ML estimates for known or invented materials

C7H10BrNO4S (No. 1) by ML-DFT-HSE06 => static relative permittivity 4.0
ScSb (No. 186), at 300 K by ML-r2SCAN+rVV10 => lattice thermal conductivity κl in the absence of isotopic disorder 11 W/(m·K)
CaCuIn5 (No. 11) by ML-DFT-r2SCAN => estimated bandgap 0.0 eV
crystalline Ta3Ir on top of Al2O3, with 7 interfacial O atoms per nm² by ML-DFT-r2SCAN (remark: a learned potential made the glass; this method failed a lab check) => gate electrode EWF 4.4 eV
junction between In0.1875Al0.1875Ga0.625P and ZnS0.375Se0.625, (001) orientation, at the in-plane lattice constant of GaP by ML-HSE06 with spin–orbit coupling (remark: this method failed a lab check) => VBO (first layer − the second layer) 0.5 eV
ordered Ba5Zn2.5Hg0.5O8 (No. 8) by ML-DFT-r2SCAN => high-frequency relative permittivity 4.1
Zr4N5 (No. 11), one zirconium and one nitrogen atom with their lattice sites swapped, charge: 0 by ML-r2SCAN+rVV10 => swap energy ΔE_swap for two nearby atoms 9.2 eV
RaNi2(AsO4)2 (No. 148) by ML-r2SCAN+U+rVV10 => estimated bandgap 3.7 eV
Cs2LiAgF6 (No. 2) by ML-DFT-r2SCAN => high-frequency relative permittivity 2.8
Mn2GaCrS4 (P21/m) by ML-DFT-r2SCAN => E_f -0.9 eV/atom
Rb2Y2HfS6 (No. 12), (201) facet by ML-r2SCAN+rVV10 => ionisation energy 5.1 eV
RbTlBr4 (No. 19) by ML-r2SCAN and r2SCAN+rVV10 => static relative permittivity 7
junction between CdSe and Zn0.125Mg0.875Se, (110) orientation, at the in-plane lattice constant of InP by ML-HSE06 with spin–orbit coupling (remark: this method failed a lab check) => VBO (first layer − the second layer) 0.9 eV
amorphous Ti/Al-doped SiO2 (11 cation % Ti and 6 cation % Al) by ML-r2SCAN+rVV10 (remark: a learned potential made the glass) => density 2.3 g/cm3
InP (No. 216), indium vacancy hopping, ion charge: 3, path: the easiest by ML-r2SCAN on a learned potential's paths => activation barrier for hopping 1.6 eV
cubic ZnS (110) on top of SiGe (110), fit 2 by ML-r2SCAN+rVV10 with HSE06 band edges => VBO (film − the substrate) -2.1 eV